HfKS2F (space group #11), substitutional tantalum on the hafnium site
functional: ML-HSE06 hybrid DFT
remark: further charges may be stable
(+1/0) donor level above the valence band: 2.05 eV

lanthanum hafnium cobalt oxide (La4Hf9Co3O32) (space group #166)
functional: ML-r2SCAN+U+rVV10
remark: without LO-TO splitting
top zone-centre optical mode: 771 1/cm

CuLi2SbS4 (space group #121)
functional: ML-r2SCAN meta-GGA
effective hole mass: 1.60 m₀

C8H12N2O8Zn (space group #14)
functional: ML-r2SCAN+rVV10
E_form: -0.70 eV atom⁻¹